Surrogate-model predictions

At the surrogate r²SCAN+rVV10 level, hexagonal LaSeF(10-10) with a hexagonal Cr₂AlC(10-10) overlayer (remark: this method failed a lab check: work of separation) shows a work of separation of 0.45 J/m^2.